At the ML-r2SCAN+rVV10 level, amorphous Ti0.6Ga0.3Ge0.1Ox (remark: a learned potential made the glass) shows a material density of 4.28 g/cm3.

At the ML-r2SCAN+rVV10 level, amorphous Ge64Zr36 oxide (remark: a learned potential made the glass) shows a material density of 4.49 g/cm3.

According to ML-r2SCAN+rVV10, amorphous Si–Te–Se (28 at.% Si, 23 at.% Te and 49 at.% Se) (remark: a learned potential made the glass) has a material density of 3.78 g/cm3.

According to ML-DFT (r2SCAN), Co–Ni–Fe glass (38 at.% Co, 36 at.% Ni and 26 at.% Fe) (remark: a learned potential made the glass) has a material density of 8.56 g/cm3.

According to ML-r2SCAN+rVV10, amorphous Sb–Se–S (46 at.% Sb, 46 at.% Se and 8 at.% S) (remark: a learned potential made the glass) has a material density of 5.18 g/cm3.

At the ML-r2SCAN+rVV10 level, amorphous Ta70Fe30 oxide (remark: a learned potential made the glass) shows a material density of 7.15 g/cm3.

At the ML-r2SCAN+rVV10 level, amorphous Ge27Sb20Te35S18 (remark: a learned potential made the glass) shows a material density of 5.15 g/cm3.

At the ML-r2SCAN+rVV10 level, amorphous Si0.43K0.21B0.2Hf0.16Ox (remark: a learned potential made the glass) shows a material density of 3.23 g/cm3.